Estimates, from a fitted model

For each compound: ML-estimated band gap [eV]; ML-estimated electronic dielectric constant
DyCsFe2O5 | 1.94, 4.8
Sr0.01Ca1.99MgN2 | 2.54, 4.9
K1.88Rb0.12VAgS4 | 1.84, 4.8
Sb0.6Bi0.4SeI | 1.45, 11
AsMnSe3 | 1.58, 10
SSbTeTl | 0.68, 17
KSn0.5Si1.5P3 (C2/c) | 1.54, 7.8
Co0.97Ni0.03Sb2S4 | 1.09, 11
AsBaS2.4Te0.6 | 1.97, 6.0
Br3La3O6W | 3.58, 4.5
AgZr2(PS4)3 | 2.21, 6.1
Rb2TlTa0.8Nb0.2S4 | 2.51, 4.6
BiClLaO4Sb | 2.21, 5.4
Ga2LaO12P3 | 6.49, 3.0
AsGeNdSe | 0.71, 13
Ge2H2Se7Zn2 | 2.22, 6.1
Bi2Fe3.4In0.6O9 | 2.10, 5.6
Cl12Cs4PbSb2 | 2.77, 3.7
RuSi0.2Ge0.8 | 0.18, 28
Sr2Ni0.1Zn0.9TeO6 | 4.09, 3.7
NaO2Sm | 5.39, 3.5
AgSb0.5As0.5Se2F6 | 2.69, 3.3
Mn0.2Mg0.8O | 4.65, 3.3
HgLi2Se2 | 1.52, 6.8
Au2K2S4Si | 3.06, 4.8
Ti4Fe0.16Bi1.84O11 | 2.94, 5.9
CsCuGd2Se4 | 1.63, 6.4
CuS3SrYb | 2.06, 6.0
W0.9Mo0.1O3 | 2.71, 5.5
GaPd4S8 | 1.07, 10
Ag2LaSnSe4 | 1.04, 9
Ca0.92Eu0.08Cu2S2 | 2.41, 7.0